Estimates only: a machine-learned model predicted what each named method would give, and no value below is a calculation or measurement. Some random noise has been added.

Going by ML-r2SCAN meta-GGA, the segregation energy (dopant energy at the best interface site minus that inside the semiconductor) for niobium at an interstitial site sitting between the Nb film and the Si(100) surface (remark: an idealized interface) should be -3.23 eV.
ML-r2SCAN+rVV10 work of separation (relaxed separated slabs minus the joined interface, per unit area, with the impurity on its preferred side) for a layer of Bi(0001) on a substrate of MoSi2(101) (molybdenum disilicide structure) with 2.8e14 sulfur atoms per square centimetre sandwiched between them (remark: this method has passed no lab check, and failed one on pairs that react): 0.68 J/m^2.
System: 1L MoTe2 containing the tantalum adatom and chromium at a site normally held by Te as nearest neighbours; functional: ML-HSE06 hybrid DFT; pair stabilization energy (energy saved by combining two neutral defects into a neutral complex): 2.2 eV.
Applied to the Ir(111)-on-CaWO4(001) (scheelite structure) interface carrying a sheet density of 1.3e15 chlorine atoms per cm² (remark: not checked against measurements), ML-r2SCAN meta-GGA gives the relaxed film-substrate work of separation as 0.0 J/m^2.
Property: interstitial binding energy (relative to the existing neutral cluster and a distant neutral interstitial, positive if bound); system: a dopant-vacancy complex of composition CV in diamond cubic Si (Fd-3m) with the molybdenum interstitial attached; ML-HSE06 hybrid DFT value: 3.86 eV.
